The following values are all machine-learning estimates of the named functional's results, rather than calculations or measurements. Some random noise has been added.

The entry for Cr(110) in contact with N-ended antiperovskite-type Ti3AlN(001) across an interface containing 0.44 ML of H (remark: this method has passed no lab check, and failed one on pairs that react) records the ML-predicted r2SCAN+rVV10 relaxed work of separation as about 2.5 J/m2.
In the case of Sn occupying one Ge site paired with a substitutional Te atom at nearest-neighbour distance in germanium (remark: all defects neutral), the defect-pair binding energy from ML-predicted HSE06 is about 0.25 eV.
ML-predicted r2SCAN predicts the dopant segregation energy (positive if the dopant prefers the semiconductor interior to every interface site) for an interstitial Pd atom at the boundary between Si(001) and a film of WSi2 (remark: an idealized interface) to be -2.2 eV.
Here the trapping energy (energy released when the neutral cluster binds one more neutral interstitial) for the complex formed when an interstitial Al atom joins a vacancy decorated with one Sb on adjacent substitutional sites in silicon is given by ML-predicted HSE06 as 5.1 eV.
Applied to an interface between YGa6 and Si(111) containing Sb at a site normally held by Si (remark: an idealized interface), ML-predicted r2SCAN gives the energy of segregation (dopant at the optimal interface site minus dopant in the semiconductor) as -1.11 eV.
The binding energy (separated minus paired, all defects neutral) that ML-predicted HSE06 assigns to CeO2 containing the Se-on-O substitution and one Bi atom in place of a host O atom as nearest neighbours is 0.1 eV.
The table lists the ML-predicted r2SCAN segregation energy per dopant atom for an extra Ag atom between lattice sites at the junction of MoSi2 and Ge(110) (remark: an idealized interface) as -2.0 eV.
The relaxed work of separation (impurity left on the energetically preferred surface) obtained with ML-predicted r2SCAN+rVV10 for the Os(0001)/fluorite-type CaF2(111) interface after the addition of H at 7.9 atoms per nm² (remark: this method failed a lab check: a work of adhesion's change between two substrates) is 0.33 J/m².
The table lists the ML-predicted r2SCAN segregation energy (final minus initial energy as the dopant leaves the semiconductor interior for the best interface site) for a single C interstitial at the interface of SiGe(001) with an overlayer of Nb5Si3 (remark: an idealized interface) as -3.2 eV.
Modelling a pair of adjacent defects in CdTe comprising substitutional S on the Te site and an interstitial B atom with ML-predicted HSE06, one finds that the binding energy (drop in energy from two distant neutral defects to one neutral pair) is 1.3 eV.
Our ML-predicted r2SCAN+rVV10 estimate of the relaxed work of separation (impurity left on the energetically preferred surface) for the interface between Cu(111) and Nb-ended NbB2(0001) (aluminium diboride structure) containing 0.15 ML of B (remark: this method has passed no lab check, and failed one on pairs that react) is about 4.5 J/m².
The value we adopt for the ML-predicted HSE06 binding energy (drop in energy from two distant neutral defects to one neutral pair) of the Bi_W substitutional defect immediately neighbouring an adsorbed Ru atom in monolayer WS2 is about 4.9 eV.
With exchange and correlation described by ML-predicted HSE06, the complex binding energy (sum of the two neutral formation energies minus that of the neutral pair) for one Nb atom in an interstitial position adjacent to an interstitial Cl atom in Ge (Fd-3m) is 0.3 eV.
